Machine-learning estimates, not calculations

{"formula": "I4/mmm SrGa4(103) on Pbam Y4C5(110)", "xc": "ML-predicted r2SCAN+rVV10", "work of separation [J/m2]": 1.47}
{"formula": "Fm-3m CoSi2(111) on Fm-3m Au(110)", "xc": "ML-predicted r2SCAN+rVV10", "work of separation [J/m2]": 2.45}
{"formula": "Fm-3m BaF2(111) on P63/mmc Li3As(10-10)", "xc": "ML-predicted r2SCAN+rVV10", "work of separation [J/m2]": 0.85}
{"formula": "R-3m Pt2Te3(0001) on F-43m GaAs(111)A", "xc": "ML-predicted r2SCAN+rVV10", "remark": "this method failed a lab check: work of separation", "work of separation [J/m2]": 0.56}
{"formula": "P4/mbm Mo3B2(201) on F-43m AlSb(110)", "xc": "ML-predicted r2SCAN+rVV10", "remark": "this method failed a lab check: work of separation", "work of separation [J/m2]": 2.16}
{"formula": "Fm-3m HfN(100) on Cmce KO(010)", "xc": "ML-predicted r2SCAN+rVV10", "remark": "this method failed a lab check: work of separation", "work of separation [J/m2]": 0.89}
{"formula": "Fm-3m Ir2P(111) on Pbcn Mo2C(111)", "xc": "ML-predicted r2SCAN+rVV10", "work of separation [J/m2]": 4.16}
{"formula": "P63/mmc Nb4AlC3(0001) on Fm-3m LiCl(100)", "xc": "ML-predicted r2SCAN+rVV10", "remark": "this method failed a lab check: work of separation", "work of separation [J/m2]": 0.44}
{"formula": "P21/c Pd7Se2(10-1) on Cmcm HfSi2(010)", "xc": "ML-predicted r2SCAN+rVV10", "work of separation [J/m2]": 4.09}
{"formula": "P6/mmm YB2(10-10) on P42/mnm IrO2(110)", "xc": "ML-predicted r2SCAN+rVV10", "work of separation [J/m2]": 5.04}
{"formula": "I4/mmm In(101) on P63mc GaN(0001)A", "xc": "ML-predicted r2SCAN+rVV10", "remark": "this method failed a lab check: work of separation", "work of separation [J/m2]": 2.37}
{"formula": "Fm-3m TiC(100) on Fd-3m HfW2(110)", "xc": "ML-predicted r2SCAN+rVV10", "work of separation [J/m2]": 3.91}
{"formula": "Pca21 HfO2(100) on Fm-3m Li2Se(111)", "xc": "ML-predicted r2SCAN+rVV10", "work of separation [J/m2]": 0.55}
{"formula": "interface between RuAl(110) and Fe2P-type Pd2Si(10−11)", "xc": "ML-predicted r2SCAN+rVV10", "remark": "this method has passed no lab check, and failed one on pairs that react", "work of separation [J/m2]": 3.39}
{"formula": "P63mc GaN(0001)B on P63/mmc MoTe2(0001)", "xc": "ML-predicted r2SCAN+rVV10", "work of separation [J/m2]": 0.52}
{"formula": "P4/mmm CuAu(101) on P4/mmm Ba2Nb5O9(001)", "xc": "ML-predicted r2SCAN+rVV10", "work of separation [J/m2]": 1.48}
{"formula": "P63/mmc Cd(10-10) on Fm-3m ErSb(100)", "xc": "ML-predicted r2SCAN+rVV10", "work of separation [J/m2]": 0.94}
{"formula": "Pm-3m BaNbO3(110) on I4/mmm Pt2Si(101)", "xc": "ML-predicted r2SCAN+rVV10", "work of separation [J/m2]": 1.42}
{"formula": "F-43m InSb(110) on P-62m CaP(10-10)", "xc": "ML-predicted r2SCAN+rVV10", "work of separation [J/m2]": 0.98}
{"formula": "P4132 Mo3Al2C(100) on Pm-3m ScAl3(111)", "xc": "ML-predicted r2SCAN+rVV10", "work of separation [J/m2]": 3.33}
{"formula": "P6/mmm NbB2(10-11) on Pnma SrZnO2(001)", "xc": "ML-predicted r2SCAN+rVV10", "remark": "this method failed a lab check: work of separation", "work of separation [J/m2]": 1.47}
{"formula": "P63/mmc Ti2GaN(0001) on Pbcn V2C(010)", "xc": "ML-predicted r2SCAN+rVV10", "work of separation [J/m2]": 4.97}
{"formula": "P42/mnm IrO2(100) on Pm-3m VIr3(110)", "xc": "ML-predicted r2SCAN+rVV10", "work of separation [J/m2]": 3.87}
{"formula": "CoAl(110) on Pd-ended PdCoO2(0001) (delafossite structure)", "xc": "ML-predicted r2SCAN+rVV10", "remark": "this method has passed no lab check, and failed one on pairs that react", "work of separation [J/m2]": 5.02}
{"formula": "interface between W(110) and orthorhombic perovskite-type YAlO3(100)", "xc": "ML-predicted r2SCAN+rVV10", "remark": "this method failed a lab check: a work of adhesion's change between two substrates", "work of separation [J/m2]": 1.85}
{"formula": "Pm-3m LuMg(100) on I41/a CaZnF4(101)", "xc": "ML-predicted r2SCAN+rVV10", "remark": "this method failed a lab check: work of separation", "work of separation [J/m2]": 2.89}
{"formula": "Im-3m Fe(110) on Pnma YFeO3(100)", "xc": "ML-predicted r2SCAN+rVV10", "remark": "this method failed a lab check: work of separation", "work of separation [J/m2]": 1.81}
{"formula": "Immm Ti3B4(001) on I41/amd CaCrO4(110)", "xc": "ML-predicted r2SCAN+rVV10", "remark": "this method failed a lab check: work of separation", "work of separation [J/m2]": 2}
{"formula": "P4132 Ta3Al2C(110) on Fd-3m Y2Ti2O7(110)", "xc": "ML-predicted r2SCAN+rVV10", "remark": "this method failed a lab check: work of separation", "work of separation [J/m2]": 1.91}
{"formula": "Pm-3m TiTc(111) on Pm-3m TaIr3(100)", "xc": "ML-predicted r2SCAN+rVV10", "work of separation [J/m2]": 5.16}
{"formula": "I4/mmm TiGa3(001) on P4/mbm Nb3Si2(111)", "xc": "ML-predicted r2SCAN+rVV10", "work of separation [J/m2]": 3.41}
{"formula": "Pm-3m TbMg(110) on Pm-3m Ni3Ge(100)", "xc": "ML-predicted r2SCAN+rVV10", "work of separation [J/m2]": 3.75}